## bilayer PTeO4(OH)
ML-r2SCAN+rVV10 results
remark: this method failed a lab check
interlayer separation energy: 0.359 J m⁻²

## Ba2SrHf10Zr5Sb21 in P2/m
ML-HSE06 results
estimated VBM–CBM gap: 0.00 eV